Machine-learning estimates, not calculations

estimated HSE06 run on α-Al2O3, B_Al-F_O pair finished: defect-pair binding energy for B_Al(+1) + F_O(+1) → B_Al–F_O(+2) = 0.22 eV
surrogate HSE06 run on monoclinic HfO2, single Lu atom replacing Hf adjacent to Br on the O sublattice finished: energy gain upon Br_O(+1) + Lu_Hf(-1) → Br_O–Lu_Hf(0) = 0.48 eV
ML-estimated HSE06 run on zinc-blende ZnS, single C interstitial as a nearest neighbour of interstitial Na finished: binding energy when E_F lies at the conduction band's bottom = 1.51 eV
surrogate HSE06 run on diamond cubic Si, nearest-neighbor pair of a Cr atom at an interstitial site and S on the Si site finished: binding energy (positive if they attract) (between neutral defects) = 1.4 eV
ML-HSE06 run on monoclinic ZrO2, Ca_Zr-V_Zr pair finished: binding energy (positive if they attract) (Ca_Zr(0) + v_Zr(0) → Ca_Zr–v_Zr(0)) = 1.23 eV
ML-HSE06 run on beta-Ga2O3 (C2/m), Re at a Ga site beside Br replacing an O atom finished: binding energy, neutral complex from neutral partners = 0.1 eV
estimated HSE06 run on crystalline InGaZnO4, with Ga and Zn ordered in rows, Sn_Ga-Sr_Zn pair finished: binding energy in the neutral charge state = 0.01 eV
surrogate HSE06 run on beta-Si3N4 (P63/m), extra Cr atom between lattice sites in the first coordination shell of the Sc_Si substitutional defect finished: energy released by the reaction Sc_Si(-1) + Cr_i(0) → Sc_Si–Cr_i(-1) = 0.57 eV
ML-estimated HSE06 run on bixbyite indium oxide (Ia-3, No. 206), complex formed by a tantalum atom occupying an indium lattice site and vanadium in an interstitial position finished: binding energy Eb (neutral defects, positive if bound) = -0.16 eV
ML-HSE06 run on wurtzite AlN (P63mc), P on N's site next to Si on Al's site finished: binding energy (positive if they attract) (Fermi level at mid-gap) = 0.32 eV
ML-predicted HSE06 run on wurtzite GaN, Cu on Ga's site next to Y on Ga's site finished: binding energy (positive if they attract) (Cu_Ga(0) + Y_Ga(0) → Cu_Ga–Y_Ga(0)) = 0.17 eV
ML-predicted HSE06 run on 2H-MoS2 (P63/mmc), complex of scandium replacing a molybdenum atom and tantalum replacing a molybdenum atom finished: fixed-charge binding energy (q = -2) = -0.51 eV
ML-HSE06 run on α-quartz SiO2, O on Si's site next to interstitial F finished: binding energy (positive if they attract) (O_Si(+1) + F_i(0) → O_Si–F_i(+1)) = 3.95 eV
ML-estimated HSE06 run on 4H-SiC, complex of substitutional B on the Si sublattice and Pd in place of one Si atom finished: binding energy of the complex formed via B_Si(-1) + Pd_Si(0) → B_Si–Pd_Si(-1) = 0.23 eV
surrogate HSE06 run on cubic diamond (C), extra Li atom between lattice sites immediately neighbouring Sn occupying one C site finished: defect-pair binding energy for Sn_C(0) + Li_i(0) → Sn_C–Li_i(0) = 1.37 eV
ML-estimated HSE06 run on zinc-blende SiGe, B_Si substitutional defect as a nearest neighbour of the Mn_i defect, an ordered alloy finished: complex binding energy for total charge +1 = 0.93 eV
ML-predicted HSE06 run on 3C-GaP, substitutional Se on the P site and one Sr atom in place of a host Ga atom side by side finished: charge-neutral pair binding energy = 2.65 eV
estimated HSE06 run on rhombohedral LaAlO3, Co at an interstitial site immediately neighbouring Si on the La sublattice finished: binding energy with the Fermi level at the valence band's top = 0.69 eV